According to ML-DFT-r2SCAN, ordered Zr0.5Ti0.5Ni [Fmm2] has a reflectivity at 450 nm of 52.5 %.

At the ML-DFT-r2SCAN level, Sc3Ga4Ge4 [C2/m] shows a reflectivity at 450 nm of 60.0 %.

At the ML-DFT-r2SCAN level, Sc7Ge4IrAu12 [P-3] shows a reflectivity at 450 nm of 51.0 %.

According to ML-r2SCAN+rVV10, Pt2Bi2Te [P21/m] has a reflectivity at 450 nm of 55.6 %.

According to ML-DFT-r2SCAN, Y2MoSi5 [I4mm] has a reflectivity at 450 nm of 53.7 %.

According to ML-r2SCAN+rVV10, La4Cr2Ir2Se7S [Cm] has a reflectivity at 450 nm of 34.7 %.

At the ML-DFT-r2SCAN level, Y4Mg9ScSn [R-3m] shows a reflectivity at 450 nm of 56.4 %.

At the ML-DFT-r2SCAN level, Hf12CoNi3PN3 [Aea2] shows a reflectivity at 450 nm of 45.7 %.

According to ML-DFT-r2SCAN, Sc5GeSe5 [C2/m] has a reflectivity at 450 nm of 32.9 %.

At the ML-DFT-r2SCAN level, cobalt monophosphide [Cmc21] shows a reflectivity at 450 nm of 46.5 %.

At the ML-DFT-r2SCAN level, RuMn2AuN [P4/mmm] shows a reflectivity at 450 nm of 48.6 %.

According to ML-DFT-r2SCAN, Ca4MgTa3N8 [R-3m] has a reflectivity at 450 nm of 29.6 %.

At the ML-DFT-r2SCAN level, Sc2IrAgGa4 [Amm2] shows a reflectivity at 450 nm of 48.0 %.

According to ML-DFT-r2SCAN, HfAgGa [P-6m2] has a reflectivity at 450 nm of 45.9 %.

According to ML-DFT-r2SCAN, Ni2Ge5 [C2/c] has a reflectivity at 450 nm of 63.8 %.

According to ML-DFT-r2SCAN, La2MgPt4Sn3 [P-4m2] has a reflectivity at 450 nm of 39.5 %.